ML-r2SCAN+rVV10 predicts that a film of Te3SeO8(001) (P-1) on B6P(01-12) (R-3m) (remark: this method failed a lab check) has a separation work of 2.3 J m-2. ML-r2SCAN+rVV10 gives monoclinic Au4BiSb3 (P2/m) a formation enthalpy of 0.0 eV per atom. ML-r2SCAN+rVV10 gives a stack of two In2S2O5(OH)4 monolayers (remark: this method failed a lab check) an interfacial work of separation of 0.38 J m-2. ML-DFT-r2SCAN gives orthorhombic AlAgThS4(011) surface (Imma) (from the bulk band edges) an ionization energy of 5.3 eV. ML-r2SCAN+rVV10 with HSE06 band edges gives an AuSn(10-11) (P63/mmc)/MnPS3(001) (C2/m) Schottky contact (remark: this method failed a lab check) an electron Schottky barrier of 0.7 eV. ML-DFT-HSE06 gives N-site Si in monoclinic N2Se3 (P21/c) (remark: further charges may be stable) an E(0/-1) - E_VBM of 1.2 eV. ML-r2SCAN+D3 gives amorphous Ge25Si30Ga16S29 (remark: a learned potential made the glass) an estimated E_g excluding tail states of 1.6 eV. ML-DFT-r2SCAN gives PdSi2P3 (Imm2) (remark: without LO-TO splitting) a maximum zone-center phonon frequency (no LO-TO splitting) of 526 cm^-1. ML-DFT-r2SCAN predicts that triclinic CsNaSb2Se4 (P1) has a high-frequency dielectric constant of 5.8. ML-DFT-r2SCAN gives monoclinic La8In2Bi (C2/m) a modulus of rigidity (G) of 15 GPa. ML-r2SCAN with HSE06 band edges gives a missing P atom in tetragonal MgZn2P2 (P-4m2) (remark: further charges may be stable) an E(+1/0) - E_VBM of 1.0 eV. an ML model of a dielectric-dependent hybrid+SOC gives SrZrO3/Sr0.5Pb0.5HfO3 on a (001) PbTiO3 substrate (remark: this method failed a lab check) a conduction band discontinuity ΔE_c (positive if higher in Sr0.5Pb0.5HfO3) of -0.6 eV. ML-DFT-r2SCAN predicts that monoclinic Y3Sc2Ge2Rh (C2/m) has a Drude plasma energy ħΩ_p of 1.7 eV. ML-DFT-r2SCAN predicts that orthorhombic Hf3Co4B6 (Cmmm) has a modulus of rigidity (G) of 171 GPa. ML-DD-r2SCANH with spin-orbit coupling predicts that trigonal strontium metaantimonate (SrSb2O6) (P-31m) has an estimated band gap of 6.5 eV. ML-DFT-HSE06 predicts that monoclinic BaMg2Zr2O7 (P21) has an estimated band gap of 5.4 eV.